Machine-learning estimates, not calculations

1. baddeleyite-type hafnium dioxide, Al at the Hf position paired with a Hf vacancy (Al_{Hf}–V_{Hf}): ML-HSE06 (remark: shallow levels aren't counted) (0/−1) charge transition level above the VBM 1.23 eV